Estimates, from a fitted model

# ML-estimated heat of formation [eV/atom]; ML-estimated volume per atom V₀ [Å³]; ML-estimated incompressibility [GPa]; ML-estimated Debye temperature [K]
GePt3, -0.40 14.8 229 237
GdO3Rh, -2.45 11.6 191 414
CaTeSiO6, -2.44 11.9 121 546
Ni5C2 (P6_3cm), 0.04 9.5 215 424
In0.96Cd0.04, -0.03 26 41.7 123
K3HO2, -1.45 18.1 26.2 272
SbOBr, -1.13 23 25.0 173
TmTaBBrO5, -3.02 13.9 90 331
Al5Bi3O12, -2.58 12.0 121 465
WCrO6 (P21/c), -1.83 14.3 31.7 273
Co6Ga (R-3m), -0.11 11.6 170 427
PrBe13, -0.15 10.0 111 890
BeNi2 (Fddd), -0.31 9.5 188 515
Pb4CO6, -1.29 17.1 35.1 183
HfSn2O6, -2.59 12.0 209 534
Ba2NCl (R-3m), -1.63 28 43.0 204
Hf0.9H0.1NI0.7, -1.52 20 56 212
Ni3TeI4Cl6, -0.59 28 18.5 154
CrCd2Br7, -1.02 29 20.3 146
Sc2Ag, -0.24 22 76 293
HfY13, -0.07 32 42.7 229
Cr3Cd3Fe3B2O18, -1.85 11.8 108 411
Ce2NiN3, -1.41 13.2 170 420
Ti0.6Zr0.4O2, -3.46 11.1 170 620
B0.03Ti0.97Mo7, -0.09 15.5 242 439
NbAl0.67Cu1.33, -0.25 14.4 161 374
Cu4Ta2S9, -0.69 21 28.6 229
Pt7Sb4, -0.40 18.2 165 195
GaH4, 0.13 13.2 5.4 212
Ca2Sm4PbO10, -3.20 14.5 130 386
PrNi6, -0.23 13.7 141 365
CoAu3 (R-3m), 0.10 15.5 164 187